Machine-learning estimates, not calculations

[ML-r2SCAN+rVV10] Cr(110) on top of rhombohedral LaAlO3(10-14) (remark: this method failed a lab check: work of separation): work of separation = 1.87 J/m²
[ML-r2SCAN+rVV10] Sn(100) on top of TaN(11-20) [P-6m2]: work of separation = 2.5 J/m²